Within ML-r2SCAN+rVV10 and r2SCAN, In4SnSe7 (space group Cm) is found to have a largest harvesting figure of 1.31 GPa.
Within ML-r2SCAN+U, Fe2BaSrO5 (space group Pna2_1) is found to have a net moment of 0.000 μB per atom.
Within ML-r2SCAN with spin–orbit coupling, Cd8H8Cu2Rh4N4O13 (space group P-1) is found to have a conduction spin splitting of 0.0 meV.
Within ML-DFT (r2SCAN), SnSi35C36 (space group P3m1) is found to have a net moment of 0.000 μB per atom.
Within ML-r2SCAN+rVV10, the tetragonal BaSrTi2O6(100) [perovskite (110)]/rhombohedral Al4C3(0001) interface, fit 2 is found to have a shortest distance across of 1.85 Å.
Within ML-DFT (r2SCAN), lead(II) arsenate (space group C2/c) is found to have a strongest infrared line of 747 cm-1.
Within ML-r2SCAN+U, Mg3Sr2O4Br2 (space group I4/mmm) is found to have a density of 4.13 g/cm³.
Within ML-DFT (r2SCAN), La2Au17 (space group R-3m) is found to have an elastic constant (C12) of 117 GPa.